# ML estimates for real and hypothetical materials (not simulated directly)

## hexagonal TiMoB$_{4}$(11-24) slab in #191
ML-r2SCAN results
work function Φ: 4.42 eV

## amorphous S-Ge-As (20 at.% Ge and 6 at.% As, balance S)
ML-r²SCAN+D3 results
remark: a learned potential made the glass
estimated band gap excluding tail states: 2.44 eV

## Sr2ZnWO6 in P21/c, (001) surface, from the bulk band edges
ML-HSE06 results
valence band maximum below the vacuum level: 5.31 eV

## N-terminated diamond(001) contacted by CaPb$_{3}$
ML-r2SCAN results
interface energy E$_{int}$: 2.83 J/m2

## Al5Rh2In4 in Pbam, (010) surface
ML-r2SCAN results
work function Φ: 4.24 eV

## Ni(111)–TiS$_{3}$ monolayer interface
ML-r²SCAN+rVV10 results
work of adhesion W$_{adh}$ for rigid separation: 2.31 J/m2

## orthorhombic BiY$_{4}$Se$_{2}$S in #74
ML-r²SCAN+rVV10 results
estimated band-gap energy: 0.00 eV

## tetragonal Rh$_{9}$VNb$_{2}$ in #123
ML-r2SCAN results
shear elastic modulus: 160 GPa

## trigonal Si$_{8}$C$_{7}$ONH in #156
ML-HSE06 results
estimated band-gap energy: 2.30 eV

## monoclinic ZrRb$_{4}$S$_{4}$(20-1) slab in #12
an ML model of the study of adsorption in HSE06 (starting from r²SCAN's structures) results
carbon adsorption energy calculated with the HSE06 hybrid functional: 4.80 eV

## orthorhombic CaC$_{2}$O$_{4}$ (calcium oxalate) in #53, Br$_\text{O}$ defect
ML-HSE06 results
remark: further charges may be stable
charge-state transition level (+1/0) referenced to the VBM: 2.79 eV

## MoSe$_{2}$ monolayer with a Fe$_{2}$Se$_{3}$ overlayer
ML-r²SCAN with hybrid band edges results
remark: a learned potential made the glass; this method failed a lab check
conduction-band offset ΔE$_{c}$ (barrier for electrons): 0.80 eV